Machine-learning estimates, not calculations

1. P-3m1 BaMg2Bi2(0001) on P4/mmm Ca3BN3(110): ML-predicted r2SCAN+rVV10 work of separation 1.44 J/m²
2. trigonal Co2AlSi2(0001) with a cubic HfW2(111) overlayer: ML-predicted r2SCAN+rVV10 work of separation 4.45 J/m²
3. cubic LaS(100) with a pyrite-type PdSb2(100) overlayer: ML-predicted r2SCAN+rVV10 work of separation 1.41 J/m²
4. orthorhombic BiTi8O7(010) with a cubic ZrN(100) overlayer: ML-predicted r2SCAN+rVV10 work of separation 1.53 J/m²
5. P63/mmc PtSn(10-10) on Pmmn CuTe(001): ML-predicted r2SCAN+rVV10 work of separation 0.49 J/m²
6. monoclinic MoO2(010) with a delafossite PtCoO2(01-12) overlayer: ML-predicted r2SCAN+rVV10 work of separation 0.99 J/m²
7. face-centered cubic Rh(100) with a full-Heusler Co2FeAl(100) overlayer: ML-predicted r2SCAN+rVV10 work of separation 4.81 J/m²
8. cubic K2PtCl6(110) with a cubic Cs2PtCl6(110) overlayer: ML-predicted r2SCAN+rVV10 work of separation 0.3 J/m²
9. face-centered cubic Rh(100) with a tetragonal Ti5Si4(001) overlayer: ML-predicted r2SCAN+rVV10 work of separation 5.41 J/m²
10. tetragonal Mo2N(001) with an orthorhombic PdGe(101) overlayer: ML-predicted r2SCAN+rVV10 work of separation 2.77 J/m²
11. P42/ncm AuBr(001) on P42/mnm FeGa3(001): ML-predicted r2SCAN+rVV10 work of separation 0.41 J/m²
12. orthorhombic FeAl6(111) with a body-centered cubic Nb(110) overlayer: ML-predicted r2SCAN+rVV10 work of separation 3.61 J/m²
13. Na(110)–VSi-terminated A15-structured V3Si(001) interface: ML-predicted r2SCAN+rVV10 (remark: this method has passed no lab check, and failed one on pairs that react) work of separation 1.34 J/m²
14. hexagonal Li3As(0001) with a trigonal SrMg2As2(0001) overlayer: ML-predicted r2SCAN+rVV10 work of separation 1.39 J/m²
15. cubic LaRh2(100) with a tetragonal YSi2(001) overlayer: ML-predicted r2SCAN+rVV10 work of separation 4 J/m²
16. trigonal SrZn2P2(0001) with a MAX-phase Ti2GaN(0001) overlayer: ML-predicted r2SCAN+rVV10 (remark: this method failed a lab check: work of separation) work of separation 2.78 J/m²
17. orthorhombic CdP2(100) with a rhombohedral SrCN2(01-12) overlayer: ML-predicted r2SCAN+rVV10 work of separation 0.77 J/m²
18. Pm-3m ScPd3(110) on Fm-3m NbC(100): ML-predicted r2SCAN+rVV10 work of separation 2.55 J/m²
19. tetragonal NbRu(101) with a cubic LaSb(100) overlayer: ML-predicted r2SCAN+rVV10 work of separation 2.36 J/m²
20. cubic Cu3VS4(110) with a tetragonal WSi2(101) overlayer: ML-predicted r2SCAN+rVV10 (remark: this method failed a lab check: work of separation) work of separation 1.3 J/m²
21. orthorhombic CaTi2O4(001) with an orthorhombic LaRh(001) overlayer: ML-predicted r2SCAN+rVV10 work of separation 1.69 J/m²
22. Cmcm HfGe2(001) on P63/mmc Co(0001): ML-predicted r2SCAN+rVV10 work of separation 3.36 J/m²
23. face-centered cubic Au(111) with a monoclinic ZrTe3(001) overlayer: ML-predicted r2SCAN+rVV10 work of separation 0.84 J/m²
24. rhombohedral perovskite LaCuO3(01-12) with a tetragonal Zr3Ge(100) overlayer: ML-predicted r2SCAN+rVV10 work of separation 7.55 J/m²